Calculated results with some random noise added

α-Al2O3 (R-3c), nearest-neighbor pair of substitutional F on the O sublattice and a C_Al substitution by approximate HSE06 (remark: C_Al–F_O can rearrange into a lower defect) -> binding energy associated with C_Al(-1) + F_O(+1) → C_Al–F_O(0) 1.53 eV
wurtzite ZnO, one Li atom in place of a host Zn atom with the Li_Zn substitutional defect as its nearest neighbour by approximate HSE06 (remark: a level of Li_Zn(0) may be missing; Li_Zn probably holds its hole too weakly here) -> neutral-state association energy 0.41 eV
InGaZnO4 (P2/m), F_O-W_In pair, an ordered alloy by approximate HSE06 -> fixed-charge binding energy for F_O(+1) + W_In(+2) → F_O–W_In(+3) -0.35 eV
rutile SnO2, +2 state of interstitial Be by approximate HSE06 -> migration barrier (along [0 0 1]) 1.13 eV
wurtzite GaN, first-neighbour pair formed by Fe substituting for Ga and substitutional B on the Ga site by approximate HSE06 -> association energy for B_Ga(+1) + Fe_Ga(0) → B_Ga–Fe_Ga(+1) 0.06 eV
4H-SiC, Mg on Si's site next to interstitial C by approximate HSE06 (remark: Mg_Si–C_i can rearrange into a lower defect) -> fixed-charge binding energy for Mg_Si(-1) + C_i(+1) → Mg_Si–C_i(0) 2.37 eV
Hf0.5Zr0.5O2 in hafnia's polar orthorhombic form, with Hf and Zr in alternate (001) planes, Sr at a site normally held by Hf as a nearest neighbour of one La atom in place of a host Hf atom by approximate HSE06 -> charge-neutral pair binding energy 0.01 eV
hexagonal La2O3, complex of a vacant lanthanum site and a hydrogen atom at an interstitial site by approximate HSE06 -> Fermi-level-dependent binding energy at the conduction band's bottom 0 eV
C (Fd-3m), first-neighbour pair formed by the Mg_C substitutional defect and one As atom in place of a host C atom by approximate HSE06 -> transition level above valence band (0/-1) 2.97 eV
o-HfO2 (Pca21), complex of a lanthanum atom occupying a hafnium site and a vacancy on the oxygen site by approximate HSE06 -> binding energy with the Fermi level at the conduction band's bottom 0.6 eV
bixbyite Y2O3, In interstitial, q = +3 by approximate r2SCAN -> migration barrier (in all three dimensions) 1.4 eV
monoclinic ZrO2, nearest-neighbor pair of substitutional Sr on the Zr sublattice and N replacing an O atom by approximate HSE06 -> transition level above valence band (+3/+2) 1.33 eV
Cu2O (Pn-3m), Zn_Cu-H_i pair by approximate HSE06 -> thermodynamic charge transition level (+2/+1) from the valence band 0.21 eV
α-SnO (P4/nmm), Ga on Sn's site next to N on O's site by approximate HSE06 -> binding energy, neutral complex from neutral partners 0.48 eV
cubic In2O3, Sn at a site normally held by In in the first coordination shell of the V_In defect by approximate HSE06 (remark: the host may rearrange around Sn_In–v_In(+2); the host may rearrange around v_In(+1)) -> binding energy (positive if they attract) (Sn_In(+1) + v_In(+1) → Sn_In–v_In(+2)) 0.15 eV
α-quartz SiO2, F on O's site next to P on Si's site by approximate HSE06 -> binding energy of the complex formed via F_O(-1) + P_Si(+1) → F_O–P_Si(0) 3.11 eV